Predictions of a model fitted to DFT for possibly hypothetical materials (not simulated directly)

Task: estimate the ML-r2SCAN result for Sn₆Ni₂CuIn₃Mn₃ (space group R-3m).
Answer: DOS at EF with SOC 0.374 per eV per atom

Task: estimate the ML-r²SCAN+rVV10 result for Au₂Zr₃Mg₃ (space group P6₃/mmc).
Answer: total DOS at the Fermi energy 0.64 per eV per atom

Q: What does ML-r²SCAN+U give for MgCdZnO3 (space group Pm) (at 300 K)?
A: The upper cut-off frequency enclosing 50% of the integrated spectral thermal conductivity κ(ω) is 54.0 cm-1.

Task: estimate the ML-r²SCAN+rVV10 with HSE06 band edges result for thorium(111) on top of sodium chloride (100), fit 2 (remark: this method failed a lab check).
Answer: hole injection barrier 5.07 eV